Predictions of a model fitted to DFT for real and hypothetical materials (not first-principles results):

## Al$_2$TaV(112) surface [I4/mmm]
ML-RPBE results
*CO adsorption energy ΔE from RPBE: -1.8 eV

## IrMoVSi(210) surface [F$\bar{4}$3m]
ML-RPBE results
RPBE-calculated hydrogen adsorption energy ΔE_H*: -0.6 eV

## ZrCe$_2$O$_2$(01$\bar{1}$5) surface [R$\bar{3}$m]
ML-RPBE results
RPBE-calculated hydrogen adsorption energy ΔE_H*: -0.8 eV

## MgPt$_8$As$_2$(10$\bar{1}$) surface [C2/m]
ML-RPBE results
RPBE-calculated hydrogen adsorption energy ΔE_H*: -0.4 eV

## Mg7Si2B10 [Pmn21], (010) surface
ML-RPBE results
RPBE-calculated oxygen adsorption energy ΔE_O*: -1.6 eV

## Cu2MgSiSe4 [Pmn21], (210) surface
an ML model of the study of adsorption in HSE06 (starting from r²SCAN's structures) results
S adsorption energy (HSE06): 0.5 eV

## Mo$_3$Cs$_2$O$_{10}$(100) surface [C2/c]
an ML model of the study of adsorption in HSE06+D4 (starting from r²SCAN's structures) results
HSE06-D4 adsorption energy of CO: -0.2 eV

## RuNiP(111) surface [F$\bar{4}$3m]
ML-RPBE results
RPBE-calculated hydrogen adsorption energy ΔE_H*: -0.1 eV

## PtFe$_3$Sb(100) surface [Pm$\bar{3}$m]
an ML model of the study of adsorption in HSE06 (starting from r²SCAN's structures) results
F adsorption energy (HSE06): -0.5 eV

## Cr$_3$ZnSi$_7$(112) surface [I4/mmm]
ML-RPBE results
RPBE-calculated hydrogen adsorption energy ΔE_H*: -0.2 eV

## RbSbSe$_2$(010) surface [P$\bar{1}$]
ML-RPBE results
*OH adsorption energy ΔE from RPBE: 0.9 eV

## PtNi(0001) surface [R$\bar{3}$m]
ML-r2SCAN results
r2SCAN-calculated hydrogen adsorption energy ΔE_H: -0.2 eV

## Pd$_8$Ga(301) surface [I4/mmm]
ML-r2SCAN results
r²SCAN adsorption energy of H$_2$O: -0.5 eV

## Ga$_2$TiZr(001) surface [P4/mmm]
an ML model of the study of adsorption in HSE06+D4 (starting from r²SCAN's structures) results
adsorption energy ΔE_H calculated with HSE06+D4: -0.8 eV

## Ir$_5$Ni$_2$Cu$_7$Y$_{16}$Ca$_7$(11$\bar{2}$0) surface [P31m]
ML-RPBE results
*CH$_3$ adsorption energy ΔE from RPBE: 0.2 eV

## HoMn4Ge2 [P42/mnm], (110) surface
an ML model of the study of adsorption in HSE06+D4 (starting from r²SCAN's structures) results
adsorption energy ΔE_F calculated with HSE06+D4: -2.4 eV

## GeSn [I41/amd], (100) surface
an ML model of the study of adsorption in HSE06 (starting from r²SCAN's structures) results
H adsorption energy (HSE06): 0.0 eV

## Ni$_2$Si(210) surface [Pnma]
ML-RPBE results
*CO adsorption energy ΔE from RPBE: -1.2 eV

## RhAsSe(100) surface [P2$_1$3]
ML-RPBE results
*CO adsorption energy ΔE from RPBE: -1.2 eV

## Nb4Si [C2/m], (001) surface
ML-RPBE results
RPBE-calculated hydrogen adsorption energy ΔE_H*: -0.9 eV

## Be$_2$Au(110) surface [I4/mmm]
ML-RPBE results
RPBE-calculated oxygen adsorption energy ΔE_O*: -1.2 eV

## Ga$_3$Ca$_2$Sr(111) surface [Cmmm]
an ML model of the study of adsorption in HSE06+D4 (starting from r²SCAN's structures) results
adsorption energy ΔE_H calculated with HSE06+D4: -0.5 eV

## FeMnCo$_2$S$_4$(121) surface [I$\bar{4}$]
an ML model of the study of adsorption in HSE06+D4 (starting from r²SCAN's structures) results
adsorption energy ΔE_S calculated with HSE06+D4: 0.0 eV

## Co$_5$CaSe$_8$(100) surface [C2/m]
ML-BEEF-vdW, on RPBE's structures results
energy of adsorption E$_{ad}$ of hydrogen at the BEEF-vdW level: 0.0 eV

## UBaSiO$_6$(120) surface [P4$_2$/m]
ML-r2SCAN results
r2SCAN-calculated hydrogen adsorption energy ΔE_H: -0.4 eV

## Be$_2$Pt$_5$VMg$_2$(100) surface [P4/mbm]
ML-RPBE results
RPBE-calculated carbon adsorption energy ΔE_C*: 2.5 eV

## Ga$_4$Ca$_5$(100) surface [P2$_1$/c]
an ML model of the study of adsorption in HSE06+D4 (starting from r²SCAN's structures) results
adsorption energy ΔE_H calculated with HSE06+D4: -0.7 eV

## HfTm$_2$O$_5$(100) surface [P2$_1$/c]
an ML model of the study of adsorption in HSE06+D4 (starting from r²SCAN's structures) results
HSE06-D4 adsorption energy of OH: 1.7 eV

## CuAg8Zn2 [C2/m], (401) surface
an ML model of the study of adsorption in HSE06 (starting from r²SCAN+rVV10's structures) results
H adsorption energy (HSE06): 0.1 eV

## WTa$_4$(110) surface [I4/m]
ML-r2SCAN results
r²SCAN adsorption energy of H$_2$O: -0.9 eV

## NaTi6O12 [C2/m], (10-1) surface
ML-RPBE results
RPBE-calculated chlorine adsorption energy ΔE_Cl*: -1.4 eV

## HfSbGe2(103) slab [#123]
ML-RPBE results
*CO adsorption energy ΔE from RPBE: -0.8 eV